# Approximate values from a learned model for known or invented materials (not calculations)

[ML-HSE06, on the structure from r2SCAN] Sr3Y2P4 (Pnma): high-frequency dielectric constant (HSE06) = 7.51
[ML-HSE] Ca9 Cu4 Se3 Te12 V4 (P-3m1, trigonal): optical permittivity ε_opt = 7.74
[ML-r²SCAN] Ce1 Cu1 La3 O9 Sb1 (Pmn21, orthorhombic): high-frequency dielectric constant ε∞ (r2SCAN) = 4.97
[ML-r²SCAN] zinc selenate (Cmcm, orthorhombic): optical permittivity ε_opt = 3.37
[ML-r²SCAN] aluminium tantalate (P2/c, monoclinic): high-frequency dielectric constant ε∞ (r2SCAN) = 4.29
[ML-r²SCAN] Ba2 O5 Sc2 (P4/mmm, tetragonal): high-frequency dielectric constant ε∞ (r2SCAN) = 4.23
[ML-HSE] Nd2 O11 Te4 (C2/c, monoclinic): optical permittivity ε_opt = 4.08
[ML-HSE] CaZn3S4 (P42/mmc): optical permittivity ε_opt = 4.95
[ML-HSE] Hg1 Mg1 O6 Si2 (I-4, tetragonal): optical permittivity ε_opt = 2.86
[ML-HSE] Li4In3GaGe4Se16 (Pm): optical permittivity ε_opt = 5.59
[ML-HSE06, on the structure from r2SCANh] Cu2 Ni1 P1 Se4 (P1, triclinic): high-frequency dielectric constant (HSE06) = 12.2
[ML-r2SCAN+U and HSE06] ordered Zr0.25Ti0.75O2 (Cmmm, orthorhombic): optical permittivity ε_opt = 5.71